EuAsCd (space group Pnma), neutral Cd vacancy, Cd-rich
functional: ML-DFT-r2SCAN
change in total magnetic moment: -1.53 Bohr magnetons

C17H13CuClN3S (space group P-1)
functional: ML-r2SCAN+SOC
spin-splitting energy ΔE (VB): 0.00 meV

PrScO2(O2) (space group #8)
functional: ML-DFT-r2SCAN
integrated IR intensity (strongest peak): 927 km/mol

K2NaLiMo6Se8 (space group #2)
functional: ML-DFT-r2SCAN
theoretical density: 5.37 g/cm3

Sn7Mo3Cr2 (space group #139)
functional: ML-DFT-r2SCAN
color coordinate L*: 78.1

SrPdAs (space group P2221)
functional: ML-r2SCAN+rVV10
ρλ product along the least favorable axis: 171 ×10⁻¹⁶ Ω m²

Sc2Al15Zn3Ga20 (space group I4mm)
functional: ML-DFT-r2SCAN
ρλ product along the least favorable axis: 21.4 ×10⁻¹⁶ Ω m²

SrMn7O12 (space group #1)
functional: ML-DFT-r2SCAN
Fermi-level spin polarization: 100 %